However they are worded, all statements below give machine-learned estimates of the named method's results, not calculations or measurements. Some random noise has been added.

If ML-predicted HSE06 is used for an added H atom on top of the layer and a single Fe atom replacing Te on neighbouring sites in MoTe2 monolayer, the resulting binding energy (drop in energy from two distant neutral defects to one neutral pair) is 1.8 eV.
Question: For a Cr_i-Hf_i pair in monoclinic ZrO2 (P21/c), what is the binding energy (positive if they attract) (between neutral defects) in ML-predicted HSE06? Answer: 0.1 eV.
Result for H on O's site next to Nb on Ge's site in rutile GeO2 (P42/mnm), ML-predicted HSE06 level, binding energy (positive if they attract) (between neutral defects): about 1.38 eV.
For a system consisting of the Be–Al complex (Be(Si)–Al(Si)) in 3C-SiC, the ML-predicted HSE06 association energy (positive means attraction) for neutral defects is 0.7 eV.
With ML-predicted HSE06, the binding energy of the complex (neutral pair from neutral constituents, energy cost of separating the pair) for vanadium replacing Si adjacent to Mo in an interstitial position in zircon-type hafnium orthosilicate is 1.9 eV.
Within the ML-predicted HSE06 approximation, the binding energy E_b (neutral pair from neutral constituents, energy released on pairing) for Bi on the C site complexed with an interstitial H atom in 4H-silicon carbide (P6₃mc, no. 186) takes the value about 0.27 eV.
Entry for interstitial Ru next to interstitial Zn in ceria (CeO2) (Fm-3m): ML-predicted HSE06 binding energy (positive if they attract) (between neutral defects) = 1.1 eV.
Applied to a substitutional vanadium impurity at the Sn site neighboring Mn in an interstitial position in rutile SnO₂, ML-predicted HSE06 gives the binding energy (neutral defects, positive if bound) as 1.8 eV.
The short answer is that the ML-predicted HSE06 binding energy (positive if they attract) (between neutral defects) for a Sb substitutional on N adjacent to the Cu interstitial in BN (boron nitride) (F-43m) is 0.7 eV.
With exchange and correlation described by ML-predicted HSE06, the E_bind (neutral defects, positive = bound) for the gold-scandium pair (Au_i–Sc_i) in 2H-WSe2 is 1.05 eV.
We consider the centre in WS2 monolayer resulting from the capture of one Hf atom adsorbed on the sheet by a vacancy on the W sublattice (remark: all defects neutral), for which the ML-predicted HSE06 pairwise binding energy is about 7.1 eV.
Our ML-predicted HSE06 estimate of the neutral-pair binding energy (positive when the pair is more stable than its separate neutral parts) for the nearest-neighbour configuration of the B adatom and a single La atom replacing W in WSe2 monolayer is 2.4 eV.
The entry for a Zn interstitial next to an O vacancy defect in cuprite (cuprous oxide) records the ML-predicted HSE06 binding energy for neutral defects (positive if bound) as 1.7 eV.
The entry for a hydrogen–tellurium defect pair (H_{O}–Te_{O}) in ordered Hf0.5Zr0.5O2 (Pc, atomically ordered alloy) records the ML-predicted HSE06 association energy (neutral defects, energy released on pairing) as 0.5 eV.
This section concerns a hydrogen-for-oxygen substitution adjacent to a scandium-for-aluminum substitution in θ-Al2O3 (C2/m), whose pair binding energy (neutral pair from neutral constituents, energy released on pairing) in ML-predicted HSE06 is about 0.0 eV.
The ML-predicted HSE06 prediction for the pair binding energy for neutral defects (energy released on pairing) of the Hf–S complex (Hfᵢ–Sᵢ) in sinoite (Si₂N₂O) is 5.43 eV.
